Surrogate-model predictions

Compound	Symmetry	Case	Functional	Result
α-aluminum(III) oxide	R-3c, rhombohedral	K_Al–Cl_O pair	estimated HSE	Eb (positive if bound) for neutral pair from neutral constituents 7.98 eV
bulk 2H-tungsten(IV) selenide	-	Si_i diffusion, q = -2	estimated HSE	migration barrier 1.25 eV
cubic boron monoarsenide	F-43m, cubic	Va_B–As_B pair	ML-estimated HSE	Eb (positive if bound) for As_B^•• + Va_B′ -> (As_B-Va_B)^• 1.64 eV
diamond cubic elemental silicon	Fd-3m, cubic	Cu_i–Cl_i pair	estimated HSE	Eb (positive if bound) for Cl_i^• + Cu_i^• -> (Cl_i-Cu_i)^•• -0.06 eV